Machine-learning estimates, not calculations

We ran surrogate r²SCAN+rVV10 on the MoSi₂ (001)/Ti (101̄0) interface and found that its work of separation (WoS) is 4.67 J/m^2.

We ran surrogate r²SCAN+rVV10 on the TiN (100)/ScB₂ (112̄0) interface and found that its work of separation (WoS) is 2.26 J/m^2.

We ran surrogate r²SCAN+rVV10 on P63/mcm Zr5Al3C(0001) on C2/m Nb6C5(110) and found that its work of separation (WoS) is 4.4 J/m^2.

When Imma BaAg2(011) on F-43m ScNiBi(100) is calculated with surrogate r²SCAN+rVV10 (remark: this method failed a lab check: work of separation), the work of separation (WoS) is 1.32 J/m^2.

When the PdCoO₂ (011̄5)/Sm (0001) interface is calculated with surrogate r²SCAN+rVV10, the work of separation (WoS) is 4.6 J/m^2.

We ran surrogate r²SCAN+rVV10 on Pmmn RuB2(110) on I41/a CaZnF4(101) (remark: this method failed a lab check: work of separation) and found that its work of separation (WoS) is 1.42 J/m^2.

When the GaAs (100)/Ba₂ZnN₂ (001) interface is calculated with surrogate r²SCAN+rVV10, the work of separation (WoS) is 1.5 J/m^2.

When the cubic La (100)/BaZrO₃ (100) interface is calculated with surrogate r²SCAN+rVV10 (remark: this method failed a lab check: work of separation), the work of separation (WoS) is 1.96 J/m^2.